Surrogate-model predictions

formula, theory, remark, work of separation [J m⁻²]
Im-3m W (110) with a Pm-3m SrMg (100) overlayer, ML-predicted r²SCAN+rVV10, -, 2.52
R-3m Sb2Te3 (0001) with a Cmcm ZrSi (010) overlayer, ML-predicted r²SCAN+rVV10, this method failed a lab check: work of separation, 0.66
I4/mmm Ba2ZnN2 (001) with a P6_3/mmc MoTe2 (0001) overlayer, ML-predicted r²SCAN+rVV10, -, 0.56
Fd-3m YNi2(111) on R-3 ZnGeO3(0001), ML-predicted r²SCAN+rVV10, this method failed a lab check: work of separation, 3.28
Fm-3m VH2(111) on R-3m Y2C(0001), ML-predicted r²SCAN+rVV10, -, 2.41
P2_1/c La2Si2O7 (011) with an I4_1/a SrZnF4 (001) overlayer, ML-predicted r²SCAN+rVV10, -, 1.14
Pm-3m FeNi3(100) on Fm-3m TiN(100), ML-predicted r²SCAN+rVV10, -, 2.52
Fd-3m PrPt2 (100) with a Pm-3m Cu3Au (100) overlayer, ML-predicted r²SCAN+rVV10, -, 3.25
Cmcm TaB (010) with a P6_3/mmc Mg (10-10) overlayer, ML-predicted r²SCAN+rVV10, -, 3.17
P42/mnm TiO2(110) on Pnma BaH2(001), ML-predicted r²SCAN+rVV10, -, 0.97
C2/m AlNbO4 (001) with a Pnma NiGe (001) overlayer, ML-predicted r²SCAN+rVV10, this method failed a lab check: work of separation, 0.57
R-3c PrAlO3 (0001) with a Fm-3m Pt (111) overlayer, ML-predicted r²SCAN+rVV10, this method failed a lab check: work of separation, 1.17
I4/mcm Ta2B (101) with a P4_2/mnm Ti2N (111) overlayer, ML-predicted r²SCAN+rVV10, -, 4.21
I4/mcm TiSb2 (101) with a C2/m Nb2Se (001) overlayer, ML-predicted r²SCAN+rVV10, -, 1.17
R-3m RbSmS2 (11-20) with a Pnma PtSi (011) overlayer, ML-predicted r²SCAN+rVV10, this method failed a lab check: work of separation, 1.11
Fm-3m KCl(100) on P4/nmm SrHBr(001), ML-predicted r²SCAN+rVV10, -, 0.3
P-3m1 Sm2O2S (0001) with a F-43m ZnSe (111)A overlayer, ML-predicted r²SCAN+rVV10, -, 0.62
I4/m Nb5Se4 (110) with a Pbcn V2C (110) overlayer, ML-predicted r²SCAN+rVV10, -, 2.86
Cmcm ScGe2 (001) with an I4/mmm TiH2 (112) overlayer, ML-predicted r²SCAN+rVV10, -, 1.9
P6_3/mmc BaAgP (10-10) with an Imma BaAg2 (112) overlayer, ML-predicted r²SCAN+rVV10, this method failed a lab check: work of separation, 1.07
I4_1/a BaMoO4 (101) with a Pnma MoGe2 (100) overlayer, ML-predicted r²SCAN+rVV10, this method failed a lab check: work of separation, 0.44
R-3m Sr2NBr (10-14) with a P6_222 NbGe2 (10-10) overlayer, ML-predicted r²SCAN+rVV10, this method failed a lab check: work of separation, 1.52
Fd-3m ZnCr2O4 (111) with a Fm-3m Ba2MgWO6 (111) overlayer, ML-predicted r²SCAN+rVV10, -, 1.66
P4mm BaTiO3 (100) with a Pnnm CaCl2 (010) overlayer, ML-predicted r²SCAN+rVV10, -, 1.05
Pm-3m MgAg(111) on Cmcm ScSi(010), ML-predicted r²SCAN+rVV10, -, 2.01
Pmmn RuB2 (100) with a P4/mmm MnPt (101) overlayer, ML-predicted r²SCAN+rVV10, -, 3.62
Fm-3m NbC(100) on P42/nmc HfO2(101), ML-predicted r²SCAN+rVV10, this method failed a lab check: work of separation, 1.46
Mg(0001) on SiO2(111) (α-cristobalite structure), ML-predicted r²SCAN+rVV10, this method failed a lab check: a work of adhesion's change between two substrates, 0.86
Pm-3m NdCd(111) on P63mc CdBr2(0001) [4H polytype], ML-predicted r²SCAN+rVV10, this method failed a lab check: work of separation, 0.94
Pnma BaBr2 (100) with a P2_1/c HfO2 (10-1) overlayer, ML-predicted r²SCAN+rVV10, -, 0.79
Sn(100) on B-ended MgB2(0001) (aluminium diboride structure), ML-predicted r²SCAN+rVV10, "this method has passed no lab check, and failed one on pairs that react", 2.3
P6/mmm LaGa2 (10-12) with a P6_3/mmc Mg (10-11) overlayer, ML-predicted r²SCAN+rVV10, -, 1.55